ML-r2SCAN meta-GGA gives Nb2Ti5 (space group C2/c) an opaque-surface solar absorptance α_sol of 37.3 %.
ML-r2SCAN meta-GGA predicts that Hf20Ni6Pd5C9 (space group P212121) has an opaque-surface solar absorptance α_sol of 45.6 %.
ML-r2SCAN meta-GGA predicts that Rh4ScHfGe4 (space group P4/mmm) has an opaque-surface solar absorptance α_sol of 44.6 %.
ML-r2SCAN meta-GGA predicts that Bi3Rh2 (space group P6_3/mmc) has an opaque-surface solar absorptance α_sol of 34.7 %.